Estimates from a network trained on simulations for real and hypothetical materials (not first-principles results)

- Sr15Sb5P2N3 (space group #8): ML-r2SCAN meta-GGA electronic part of the relative permittivity (ε_el) 7.86
- tungsten oxide (WO2) (space group #194), missing O atom (v_O): ML-r2SCAN meta-GGA (remark: further charges may be stable) (0/1−) charge transition level above the VBM 1.61 eV
- Ia-3 Y2O3(110) on R3m MoS2(0001): ML-r²SCAN+rVV10 with HSE06 band edges valence band offset E_v(film) − E_v(substrate) -0.62 eV
- C12H14CoN4O6 (space group #2), vanadium replacing H: ML-HSE06 hybrid DFT (remark: further charges may be stable) (1+/0) charge transition level above the VBM 1.99 eV
- InZn2PS2 (space group #44): ML-r²SCAN+rVV10 bulk modulus K 75 GPa
- amorphous Fe0.7W0.26Si0.04: ML-r2SCAN meta-GGA (remark: a learned potential made the glass) formation energy 0.25 eV atom⁻¹
- Ti-Nb-Fe compound Ti4NbFe5 (space group #123): ML-r²SCAN, quasi-harmonic to first order average linear CTE at 300 K (r2SCAN) 7.6 ppm/K
- (0001) BaGeIrO6 surface (space group #163): ML-r2SCAN meta-GGA surface energy σ 0.77 J/m^2